Crystal & Functional & Remark & Φ_Bn [eV] \\
\hline
VNi3/InGaAs2(110) Schottky junction & ML-r²SCAN with HSE06 band edges & this method failed a lab check & -0.14 \\
IrGe/Ge(111) Schottky junction & ML-r²SCAN with HSE06 band edges & this method failed a lab check & 0.71 \\
MoSi2/CdS(000-1) Schottky junction & ML-r²SCAN with HSE06 band edges & this method failed a lab check & 0.35 \\
InBi/GaN(0001) Schottky junction & ML-r²SCAN with HSE06 band edges & this method failed a lab check & 0.74 \\
Y2C on Si(001), with segregated Te & ML-r²SCAN with HSE06 band edges & this method failed a lab check & 0.19 \\
HfRh3/InAlAs2(001) Schottky junction & ML-r²SCAN with HSE06 band edges & this method failed a lab check & 0.61 \\
ScCu on CdSe(000-1) & ML-r²SCAN with HSE06 band edges & this method failed a lab check & -0.11 \\
LaSn3/6H-SiC(0001) Schottky junction & ML-r²SCAN with HSE06 band edges & this method failed a lab check & 1.05 \\